## CaAu2O4 [I4_1/a, #88]
ML-r2SCAN meta-GGA results
average linear thermal expansion coefficient at room temperature: 9 ×10⁻⁶ K⁻¹

## Pb(001) deposited on NbN(110)
ML-r²SCAN+rVV10 results
remark: this method failed a lab check
ideal work of separation: 1.6 J/m²

## LaY5Al4 [P4/mmm]
ML-r2SCAN meta-GGA results
formation energy from the elements: -0.3 eV atom⁻¹

## trigonal Ag2F(10-10) on tetragonal Ba3In2O6(001)
ML-r²SCAN+rVV10 with HSE06 band edges results
remark: this method failed a lab check
electron Schottky barrier: 0.5 eV

## CaCu3As4Pt3 [Cc, #9], point defect v(Ca)^{×}, Ca-rich
ML-r2SCAN meta-GGA results
E_f: 3.7 eV

## Hf8Te7SbO32 [Cmm2, #35]
ML-HSE06 hybrid DFT results
estimated bandgap: 1.5 eV

## PbGe6O14 [C2/m, #12], (100)-oriented surface
ML-r2SCAN meta-GGA results
ionization potential (IP): 8.0 eV

## ordered Hg0.75Mg0.25S [P-43m, #215], point defect F(S)
ML-HSE06 hybrid DFT results
remark: further charges may be stable
trap level E_t − E_v (1+/0): 1.4 eV

## Y2Te3 [R-3m]
ML-r²SCAN+rVV10 results
remark: without LO-TO splitting
highest optical phonon frequency at Γ: 188 1/cm

## BaCrF4 [P2_1/m, #11]
ML-r²SCAN+U results
remark: without LO-TO splitting
highest optical phonon frequency at Γ: 508 1/cm

## single-layer α-In2Se3 (tetrahedral In down) supported on Zr(0001)
ML-r²SCAN+rVV10 results
W_ad (unrelaxed): 5.8 J/m²

## cubic Rb2Se(111)/monoclinic As2S3(010) stack
ML-r²SCAN+rVV10 results
remark: this method failed a lab check
ideal work of separation: 0.2 J/m²